# Machine-learning estimates for materials that may not exist (not first-principles results)

GaAs0.375Sb0.625/In0.8125Al0.0625Ga0.125As0.5P0.5 on GaAs(001) by ML-HSE06 + spin-orbit coupling (remark: this method failed a lab check) => conduction-band edge of In<sub>0.8125</sub>Al<sub>0.0625</sub>Ga<sub>0.125</sub>As<sub>0.5</sub>P<sub>0.5</sub> above that of GaAs<sub>0.375</sub>Sb<sub>0.625</sub> -0.4 eV